Machine-learning estimates, not calculations

surrogate HSE06 hybrid DFT gives Ag on La's site next to Sr on La's site in hexagonal La2O3 (space group P-3m1) (remark: shallow levels aren't counted) a (1-/3-) level relative to the valence band maximum of 1.42 eV.

surrogate HSE06 hybrid DFT gives interstitial Ge (Ge_i) diffusion in GaAs (q=+1) a migration barrier of 0.87 eV.